Estimates for ideal, clean interfaces

## Ce(111)/MgB2(10−11) interface
ML-r2SCAN+rVV10 results
remark: this method has passed no lab check, and failed one on pairs that react
W_sep: 2.86 J m⁻²

## NbPd3(112)/Fe(100) interface
ML-r2SCAN+rVV10 results
W_sep: 3.96 J m⁻²

## PdCoO2(01-15)/Ta2GaC(0001) interface
ML-r2SCAN+rVV10 results
W_sep: 4.51 J m⁻²

## Cu3Al(001)/Y3Ge4(001) interface
ML-r2SCAN+rVV10 results
W_sep: 2.2 J m⁻²

## TiAl3(001)/CaSe(100) interface
ML-r2SCAN+rVV10 results
remark: this method failed a lab check: work of separation
W_sep: 0.79 J m⁻²

## AuZn(111)/YCo5(0001) interface
ML-r2SCAN+rVV10 results
W_sep: 3.45 J m⁻²

## TiO(20-1)/Sr2Nb5O9(001) interface
ML-r2SCAN+rVV10 results
W_sep: 2.53 J m⁻²

## Ba3In2O6(001)/Li3NbO4(100) interface
ML-r2SCAN+rVV10 results
W_sep: 0.99 J m⁻²